Estimates for ideal, clean interfaces

Cmce Ba5Sb4 (201) with a Fm-3m TaN (100) overlayer / surrogate r2SCAN+rVV10 (remark: this method failed a lab check: work of separation) / interfacial work of separation: 0.99 J/m2
R-3c NdAlO3 (11-20) with a Fd-3m YRh2 (110) overlayer / surrogate r2SCAN+rVV10 (remark: this method failed a lab check: work of separation) / interfacial work of separation: 1.95 J/m2
Im-3m W(110) on I-42d ZnSiAs2(101) / surrogate r2SCAN+rVV10 (remark: this method failed a lab check: work of separation) / interfacial work of separation: 2.2 J/m2
R-3m MgAl2Se4 (0001) with a P-3m1 HfSe2 (0001) overlayer / surrogate r2SCAN+rVV10 / interfacial work of separation: 0.26 J/m2
P63/mmc MoSe2 (0001) with an I4/mmm Gd2BiO2 (001) overlayer / surrogate r2SCAN+rVV10 (remark: this method failed a lab check: work of separation) / interfacial work of separation: 1.82 J/m2
Pm-3m Ni3Si (111) with a P63/mmc Pt2B (0001) overlayer / surrogate r2SCAN+rVV10 / interfacial work of separation: 3.71 J/m2
P42/mnm RuO2 (101) with a P6/mmm FeSn (0001) overlayer / surrogate r2SCAN+rVV10 / interfacial work of separation: 3.35 J/m2
Fm-3m ThN (110) with a R-3 Mo3Te4 (10-11) overlayer / surrogate r2SCAN+rVV10 / interfacial work of separation: 1.73 J/m2
R-3m Sr2NBr (0001) with a P-3m1 CaMg2Sb2 (0001) overlayer / surrogate r2SCAN+rVV10 / interfacial work of separation: 0.36 J/m2
Fd-3m MgAl2O4 (100) with a R-3 CaSnO3 (01-12) overlayer / surrogate r2SCAN+rVV10 / interfacial work of separation: 2.49 J/m2
P63mc Ru7B3 (0001) with a P4/mmm FeNi (001) overlayer / surrogate r2SCAN+rVV10 / interfacial work of separation: 5.22 J/m2
P63/mmc AlTi4N3 (0001) with a P-3m1 Ag2F (01-11) overlayer / surrogate r2SCAN+rVV10 / interfacial work of separation: 3.89 J/m2
C2/m Ga4GeO8 (20-1) with a Pm-3m TbZn (110) overlayer / surrogate r2SCAN+rVV10 (remark: this method failed a lab check: work of separation) / interfacial work of separation: 1.49 J/m2
Pm-3m TbZn(111) on P63/mmc Hf2S(0001) / surrogate r2SCAN+rVV10 / interfacial work of separation: 3.08 J/m2
Fdd2 Y3Ge5 (001) with a P4/mmm PdHg (110) overlayer / surrogate r2SCAN+rVV10 / interfacial work of separation: 1.94 J/m2
Pbcn CaB2O4 (001) with a P42/mnm MgH2 (100) overlayer / surrogate r2SCAN+rVV10 / interfacial work of separation: 0.42 J/m2
NaTaO3 (120) covered by Pt3Sn (111) / surrogate r2SCAN+rVV10 (remark: this method failed a lab check: a work of adhesion's change between two substrates) / interfacial work of separation: 0.91 J/m2
Fm-3m CeO2 (110) with an I4/mmm WSi2 (001) overlayer / surrogate r2SCAN+rVV10 (remark: this method failed a lab check: work of separation) / interfacial work of separation: 1.82 J/m2
P-3m1 Ag2BaS2 (0001) with a P63mc CdBr2 (0001) [4H polytype] overlayer / surrogate r2SCAN+rVV10 / interfacial work of separation: 0.35 J/m2
Fd-3m ZnAl2S4 (100) with an I-42m Ag2BaGeS4 (001) overlayer / surrogate r2SCAN+rVV10 / interfacial work of separation: 0.95 J/m2
Pm-3m ZrRh3 (110) with a Fm-3m Yb (100) overlayer / surrogate r2SCAN+rVV10 / interfacial work of separation: 3.35 J/m2
Hf(0001) on TiO2(100) (rutile structure) / surrogate r2SCAN+rVV10 (remark: this method failed a lab check: a work of adhesion's change between two substrates) / interfacial work of separation: 2.76 J/m2
Fm-3m BaO (100) with a Pm-3m HoTl (111) overlayer / surrogate r2SCAN+rVV10 (remark: this method failed a lab check: work of separation) / interfacial work of separation: 1.1 J/m2
P4/nmm Ba2OTe (001) with a P-3m1 HfTe2 (0001) overlayer / surrogate r2SCAN+rVV10 (remark: this method failed a lab check: work of separation) / interfacial work of separation: 0.39 J/m2